Neural-network predictions for known or invented materials (not simulated directly)

- SrCaYRh$_{2}$ [P-3m1, trigonal]: ML-DFT-r2SCAN estimated VBM–CBM gap 0.00 eV
- titanium oxynitride glass (N/(N+O) = 0.71): ML-DFT-r2SCAN (remark: a learned potential made the glass) dielectric constant κ (static) 35.9
- La$_{6}$As$_{2}$O$_{3}$S [C2/m, monoclinic]: ML-r2SCAN+rVV10 bulk modulus K 91 GPa
- Co$_{3}$B$_{4}$O [R-3m, rhombohedral]: ML-DFT-PBEsol resistivity ρ at 300 K 19.4 μΩ-cm